ML-r²SCAN+rVV10 with HSE06 band edges predicts that Pm-3m SrTiO3(100) on Pbam Bi2Al4O9(001), fit 2 has a valence offset (film less substrate) of -0.1 eV. ML-r²SCAN+rVV10 with HSE06 band edges gives P-3m1 MgCl2 (0001)/P42/mnm TiO2 (110) a valence offset (film less substrate) of -0.8 eV. ML-r²SCAN+rVV10 with HSE06 band edges gives I-42d CdSiAs2 (110)/C2/c Ba2ZnO3 (010) a valence offset (film less substrate) of 0.1 eV. ML-r²SCAN+rVV10 with HSE06 band edges predicts that I4/mmm Ba2ZrS4 (001)/P21/m HfS3 (001) has a valence offset (film less substrate) of 1.3 eV. ML-r²SCAN+rVV10 with HSE06 band edges gives P63cm YInO3 (10-10)/R-3m GaGeTe (0001) a valence offset (film less substrate) of -1.5 eV. ML-r²SCAN+rVV10 with HSE06 band edges predicts that Fm-3m PrN(100) on Pm-3m KZnF3(100), fit 2 (remark: 4f levels left out) has a valence offset (film less substrate) of 3.8 eV. ML-r²SCAN+rVV10 with HSE06 band edges predicts that P63mc CdSe (10-10)/C2/m In2Ge2O7 (111) has a valence offset (film less substrate) of 2.3 eV. ML-r²SCAN+rVV10 with HSE06 band edges predicts that C2/c SnNb2O6(100) on F-43m GaSb(100) has a valence offset (film less substrate) of -1.8 eV. ML-r²SCAN+rVV10 with HSE06 band edges predicts that P31c Si3N4 (10-10)/P-3c1 Mg4Nb2O9 (0001) has a valence offset (film less substrate) of 2.2 eV. ML-r²SCAN+rVV10 with HSE06 band edges predicts that Pna21 ZnCl2 (010)/I41/amd LuVO4 (100) has a valence offset (film less substrate) of 0.5 eV. ML-r²SCAN+rVV10 with HSE06 band edges gives Cmcm La3TaO7 (110)/P63/mmc MoS2 (0001), coincidence cell 2 a valence offset (film less substrate) of -0.2 eV. ML-r²SCAN+rVV10 with HSE06 band edges gives I41/a SrAu2O4(110) on I-42d CdSnP2(110) a valence offset (film less substrate) of -1.3 eV. ML-r²SCAN+rVV10 with HSE06 band edges gives Pnma NaMgF3 (010)/Pmc21 AlInN2 (100) [wurtzite (11-20)], coincidence cell 3 a valence offset (film less substrate) of -4.7 eV. ML-r²SCAN+rVV10 with HSE06 band edges predicts that R-3m KTbS2 (10-14)/P42/mnm SnO2 (101) (remark: 4f levels left out) has a valence offset (film less substrate) of 1.9 eV. ML-r²SCAN+rVV10 with HSE06 band edges predicts that Fm-3m LaN (100)/R-3m NaInSe2 (10-11), coincidence cell 2 has a valence offset (film less substrate) of 1.5 eV. ML-r²SCAN+rVV10 with HSE06 band edges predicts that Pnma CaTiO3 (100)/Fd-3m Ge (110) has a valence offset (film less substrate) of -3.9 eV. ML-r²SCAN+rVV10 with HSE06 band edges predicts that Pbca HfO2(010) on Pnma ScAlO3(100), fit 2 has a valence offset (film less substrate) of 0.0 eV. ML-r²SCAN+rVV10 with HSE06 band edges gives C2/m BiSe2 (10-1)/C2/c Li3TaO4 (010) a valence offset (film less substrate) of 2.6 eV. ML-r²SCAN+rVV10 with HSE06 band edges gives Cmcm NaAlF4 (010)/Pbca ZnSb (100) a valence offset (film less substrate) of -4.9 eV. ML-r²SCAN+rVV10 with HSE06 band edges predicts that F-43m ZnS (110)/Fm-3m BaF2 (110), coincidence cell 2 has a valence offset (film less substrate) of 3.9 eV. ML-r²SCAN+rVV10 with HSE06 band edges predicts that I41/amd ThSiO4(110) on Fm-3m BaS(100) has a valence offset (film less substrate) of -2.7 eV. ML-r²SCAN+rVV10 with HSE06 band edges gives I-42d ZnCN2 (110)/F-43m GaAs (100) a valence offset (film less substrate) of -2.2 eV. ML-r²SCAN+rVV10 with HSE06 band edges gives Fd-3m Ge (110)/Cmc21 Sr2Nb2O7 (010) a valence offset (film less substrate) of 3.9 eV. ML-r²SCAN+rVV10 with HSE06 band edges predicts that Pnma YScO3 (110)/F-43m GaAs (110) has a valence offset (film less substrate) of -2.9 eV.